Rough figures, taken from calculations and perturbed at random

approximate HSE06 hybrid DFT run on monoclinic HfO2 (space group P21/c), Ba on Hf's site next to Sc on Hf's site finished: pairing energy (Ba_Hf⁻² + Sc_Hf⁻¹ → (Ba_Hf–Sc_Hf)⁻³, energy cost of separating the pair) = -0.48 eV